Machine-learning estimates, not calculations

ML-predicted HSE06 run on ferroelectric orthorhombic HfO2, complex of a single Al atom replacing Hf and an interstitial N atom at nearest-neighbour separation finished: binding energy (positive if they attract) (Al_Hf(-1) + N_i(+3) → Al_Hf–N_i(+2)) = 2.36 eV
ML-HSE06 run on 3C-SiC (space group F-43m), substitutional Zn on the C site adjacent to substitutional Fe on the C site (remark: shallow levels aren't counted) finished: position of the 0/-1 level above the VBM = 1.7 eV